Surrogate-model predictions

With estimated r2SCAN+rVV10, we obtain for YFeO3(100) with a Cr3C(011) overlayer (remark: this method failed a lab check: work of separation) a work of separation of 3.3 J/m².
Calculations on Ca2Nb2O7(110) with a Nb3Te(110) overlayer with estimated r2SCAN+rVV10 (remark: this method failed a lab check: work of separation) yield a work of separation of 2.2 J/m².
With estimated r2SCAN+rVV10, we obtain for Pt3Sn(111)/MgCO3(10−14) (remark: this method failed a lab check: a work of adhesion's change between two substrates) a work of separation of 0.5 J/m².
With estimated r2SCAN+rVV10, we obtain for Pd(110) with a ScB2(11-20) overlayer a work of separation of 4.4 J/m².
With estimated r2SCAN+rVV10, we obtain for TiB2(10-11) with a Gd2BiO2(001) overlayer a work of separation of 2.6 J/m².
Calculations on Mg(10-10) with an YCo5(11-21) overlayer with estimated r2SCAN+rVV10 yield a work of separation of 2.6 J/m².
With estimated r2SCAN+rVV10, we obtain for BaS(100) with a FeNi(101) overlayer (remark: this method failed a lab check: work of separation) a work of separation of 1.1 J/m².
Calculations on hexagonal NbN(10-10) with a SrNbO3(101) overlayer with estimated r2SCAN+rVV10 yield a work of separation of 2.5 J/m².
Calculations on NaInS2(10-14) with an YCo5(10-10) overlayer with estimated r2SCAN+rVV10 (remark: this method failed a lab check: work of separation) yield a work of separation of 1.7 J/m².
Calculations on RuSb2(110) with a MgAu(100) overlayer with estimated r2SCAN+rVV10 (remark: this method failed a lab check: work of separation) yield a work of separation of 1.5 J/m².
With estimated r2SCAN+rVV10, we obtain for CdTe(110) with a CuGaO2(01-12) overlayer a work of separation of 0.4 J/m².
Calculations on Ga(010)/YVO4(110) with estimated r2SCAN+rVV10 (remark: this method failed a lab check: a work of adhesion's change between two substrates) yield a work of separation of 0.6 J/m².
With estimated r2SCAN+rVV10, we obtain for K2Se(110) with a PrCd(110) overlayer (remark: this method failed a lab check: work of separation) a work of separation of 0.8 J/m².
Calculations on Nb(110) on CdF2(111) (fluorite structure) with estimated r2SCAN+rVV10 (remark: this method failed a lab check: a work of adhesion's change between two substrates) yield a work of separation of 2 J/m².
Calculations on P-6m2 WN(10-10) on Pm-3m SrMg(100) with estimated r2SCAN+rVV10 yield a work of separation of 2.2 J/m².
Calculations on ScPdSb(100) with a V8N(100) overlayer with estimated r2SCAN+rVV10 (remark: this method failed a lab check: work of separation) yield a work of separation of 2.8 J/m².